# Neural-network predictions for real and hypothetical materials (not simulated directly)

Compound & Functional & Interfacial energy per unit area (γ_int) [J/m^2] \\
\hline
Ni4B3/Si(111) & ML-r2SCAN meta-GGA & 0.48 \\
ScCu/SiGe(110) & ML-r2SCAN meta-GGA & -0.84 \\
PtSi/diamond(110) & ML-r2SCAN meta-GGA & 3.90 \\
TaAl3/InAlAs2(001) & ML-r2SCAN meta-GGA & 1.15 \\